Surrogate-model predictions

[estimated DFT-HSE06] monoclinic HfO2, Co interstitial complexed with substitutional Te on the O site (remark: shallow levels aren't counted): (2+/+) defect level above the top of the valence band = 2.76 eV
[estimated DFT-HSE06] InP, P vacancy complexed with substitutional I on the P site (remark: shallow levels aren't counted): (3+/+) defect level above the top of the valence band = 0.53 eV
[surrogate DFT-HSE06] β-N4Si3 in P63/m, substitutional Nb on the Si site complexed with substitutional C on the Si site (remark: shallow levels aren't counted): (-/2-) defect level above the top of the valence band = 4.04 eV
[ML-estimated DFT-HSE06] hexagonal La2O3 in P-3m1, substitutional Al on the La site complexed with substitutional Ag on the La site (remark: shallow levels aren't counted): (2-/3-) defect level above the top of the valence band = 5.08 eV
[ML-DFT-HSE06] 3C-SiC in F-43m, interstitial F next to interstitial F (remark: shallow levels aren't counted): (0/2-) defect level above the top of the valence band = 1.83 eV
[ML-DFT-HSE06] rhombohedral LaAlO3 in R-3c, Sn on Al's site next to Zn on La's site (remark: shallow levels aren't counted): (2+/+) defect level above the top of the valence band = 0.25 eV
[ML-estimated DFT-HSE06] α-Al2O3, substitutional Ta on the Al site complexed with substitutional Hf on the Al site (remark: shallow levels aren't counted): (2+/+) defect level above the top of the valence band = 4.81 eV
[ML-DFT-HSE06] bixbyite In2O3 in Ia-3, Mg on In's site next to interstitial Cu (remark: shallow levels aren't counted): (2+/+) defect level above the top of the valence band = 0.7 eV
[estimated DFT-HSE06] MgO, substitutional Sn on the Mg site complexed with substitutional N on the O site (remark: shallow levels aren't counted): (2+/+) defect level above the top of the valence band = 0.72 eV
[estimated DFT-HSE06] rutile GeO2 in P42/mnm, S on O's site next to Zn on Ge's site (remark: shallow levels aren't counted): (0/-) defect level above the top of the valence band = 1.83 eV
[ML-DFT-HSE06] baddeleyite (O2Zr), substitutional Zn on the Zr site complexed with substitutional Al on the Zr site (remark: shallow levels aren't counted): (-/3-) defect level above the top of the valence band = 1.79 eV
[ML-predicted DFT-HSE06] wurtzite GaN in P63mc, As on N's site next to Sr on Ga's site (remark: shallow levels aren't counted): (3+/2+) defect level above the top of the valence band = 0.28 eV